These notes report only estimates from a machine-learned model of what the named methods would give, not calculations or measurements. Some random noise has been added.

The ML-predicted HSE06 binding energy for a defect pair in SiGe with N on the Ge sublattice next to Mn at an interstitial site (remark: all defects neutral) is about 2.1 eV.
The ML-predicted HSE06 functional places the pairing energy (isolated neutral defects minus neutral pair, positive if bound) for a complex of Ru at an interstitial site and a substitutional Sn atom at nearest-neighbour separation in germanium at 0.28 eV.
System: one Ta atom in an interstitial position at the Si(001) face beneath a layer of YGe (remark: an idealized interface); functional: ML-predicted r2SCAN; interface segregation energy (lowest-energy interface site minus semiconductor bulk site): -1.8 eV.
The ML-predicted r2SCAN value of the relaxed separation energy per unit area for rutile-type RuO2(100) coated with Au(111), with 10.3 Zr atoms per square nanometre at the boundary (remark: not checked against measurements) is 1.4 J/m².
